# Estimates from a network trained on simulations for real and hypothetical materials (not calculations)

We ran ML-HSE06 + SOC on the Ge1−xSnx (x = 0.125)–Si1−xGex (x = 0.3125) heterointerface grown on Si0.5Ge0.5(110) (remark: this method failed a lab check) and found that its electron barrier from the first layer into the second is 0.10 eV. When Al0.875Ga0.125Sb/In0.25Al0.6875Ga0.0625As on In0.375Ga0.625As(001) is calculated with ML-HSE06 + SOC (remark: this method failed a lab check), the electron barrier from the first layer into the second is 0.03 eV. When In0.25Ga0.75As0.3125P0.6875/AlP on Al0.5Ga0.5P(001) is calculated with ML-HSE06 + SOC (remark: this method failed a lab check), the electron barrier from the first layer into the second is -0.52 eV. When AlAs0.375P0.625/AlAs0.4375P0.5625 on GaAs(001) is calculated with ML-HSE06 + SOC (remark: this method failed a lab check), the electron barrier from the first layer into the second is 0.02 eV. We ran ML-HSE06 + SOC on the AlxGa1−xAs (x = 0.3125)–InAs heterointerface grown on GaAs(001) (remark: this method failed a lab check) and found that its electron barrier from the first layer into the second is -0.84 eV. We ran ML-HSE06 + SOC on ZnO/Al0.3125Ga0.6875N on Al0.1875Ga0.8125N(0001) (remark: this method failed a lab check) and found that its electron barrier from the first layer into the second is 0.74 eV. We ran ML-HSE06 + SOC on Si0.375Ge0.625/Si on Si0.625Ge0.375(110) (remark: this method failed a lab check) and found that its electron barrier from the first layer into the second is -0.32 eV. When the InxGa1−xAs (x = 0.875)–In0.25Al0.0625Ga0.6875As heterointerface grown on GaAs(001) is calculated with ML-HSE06 + SOC (remark: this method failed a lab check), the electron barrier from the first layer into the second is 0.41 eV. When Zn0.625Mg0.375S0.9375Te0.0625/Zn0.0625Cd0.375Mg0.5625S on GaAs(001) is calculated with ML-HSE06 + SOC (remark: this method failed a lab check), the electron barrier from the first layer into the second is -0.36 eV. When the In0.25Al0.1875Ga0.5625As–GaAs1−xPx (x = 0.125) heterointerface grown on InP(001) is calculated with ML-HSE06 + SOC (remark: this method failed a lab check), the electron barrier from the first layer into the second is 0.01 eV. We ran ML-HSE06 + SOC on AlAs0.0625Sb0.9375/In0.4375Al0.5625As0.375Sb0.625 on Al0.5Ga0.5Sb(001) (remark: this method failed a lab check) and found that its electron barrier from the first layer into the second is -0.39 eV. When the InxGa1−xSb (x = 0.3125)–InxAl1−xSb (x = 0.0625) heterointerface grown on In0.5Ga0.5As(001) is calculated with ML-HSE06 + SOC (remark: this method failed a lab check), the electron barrier from the first layer into the second is 0.11 eV.